{"formula": "tetragonal Li₂CN₂ (101) with a hexagonal MgB₂ (101̄0) overlayer", "xc": "ML-r²SCAN+rVV10 with HSE06 band edges", "remark": "this method failed a lab check", "n-SBH [eV]": 2.20}
{"formula": "cubic InAs (100) with a cubic Mo₃Si (100) overlayer", "xc": "ML-r²SCAN+rVV10 with HSE06 band edges", "remark": "this method failed a lab check", "n-SBH [eV]": -0.12}
{"formula": "sulvanite-type Cu₃VSe₄ (110) with a hexagonal TaSi₂ (101̄0) overlayer", "xc": "ML-r²SCAN+rVV10 with HSE06 band edges", "remark": "this method failed a lab check", "n-SBH [eV]": 0.71}
{"formula": "4H SiC (101̄0) with an orthorhombic Cu₂GeTe₃ (010) overlayer", "xc": "ML-r²SCAN+rVV10 with HSE06 band edges", "remark": "this method failed a lab check", "n-SBH [eV]": 1.63}
{"formula": "cubic Si (100) with a trigonal Ta₂C (0001) overlayer", "xc": "ML-r²SCAN+rVV10 with HSE06 band edges", "remark": "this method failed a lab check", "n-SBH [eV]": 0.53}
{"formula": "P-31m Ta2N(10-10) on F-43m CdTe(110)", "xc": "ML-r²SCAN+rVV10 with HSE06 band edges", "remark": "this method failed a lab check", "n-SBH [eV]": 0.08}
{"formula": "tetragonal BaSrTi₂O₆ (110) [perovskite (100)] with a tetragonal NbAs (001) overlayer", "xc": "ML-r²SCAN+rVV10 with HSE06 band edges", "remark": "this method failed a lab check", "n-SBH [eV]": 0.19}
{"formula": "cubic Mg₃NF₃ (100) with a TiSi₂ (010) (Cmcm) overlayer", "xc": "ML-r²SCAN+rVV10 with HSE06 band edges", "remark": "this method failed a lab check", "n-SBH [eV]": 1.92}
{"formula": "monoclinic LuTaO₄ (010) with a cubic TiC (100) overlayer", "xc": "ML-r²SCAN+rVV10 with HSE06 band edges", "remark": "this method failed a lab check", "n-SBH [eV]": 1.34}
{"formula": "tetragonal Ba₂ZnN₂ (001) with a rock-salt ErAs (100) overlayer", "xc": "ML-r²SCAN+rVV10 with HSE06 band edges", "remark": "this method failed a lab check; 4f levels left out", "n-SBH [eV]": 0.44}
{"formula": "orthorhombic GeAsSe (001) with a cubic ZrN (100) overlayer", "xc": "ML-r²SCAN+rVV10 with HSE06 band edges", "remark": "this method failed a lab check", "n-SBH [eV]": 0.89}
{"formula": "I4/mmm VNi3(001) on Fddd Sc2Te3(001)", "xc": "ML-r²SCAN+rVV10 with HSE06 band edges", "remark": "this method failed a lab check", "n-SBH [eV]": 0.13}
{"formula": "P42/mnm IrO2(101) on P212121 Ag2GeO3(011)", "xc": "ML-r²SCAN+rVV10 with HSE06 band edges", "remark": "this method failed a lab check", "n-SBH [eV]": -0.02}
{"formula": "P-3m1 Ag2F(10-10) on P-3m1 Pr2O2S(0001)", "xc": "ML-r²SCAN+rVV10 with HSE06 band edges", "remark": "this method failed a lab check; 4f levels left out", "n-SBH [eV]": 2.60}
{"formula": "triclinic HfZrO₄ (001) [baddeleyite (001)] with a CrB-type TaB (010) overlayer, lattice match 2", "xc": "ML-r²SCAN+rVV10 with HSE06 band edges", "remark": "this method failed a lab check", "n-SBH [eV]": 1.30}
{"formula": "cubic InAs (111)A with a D03 LaMg₃ (111) overlayer", "xc": "ML-r²SCAN+rVV10 with HSE06 band edges", "remark": "this method failed a lab check", "n-SBH [eV]": -0.35}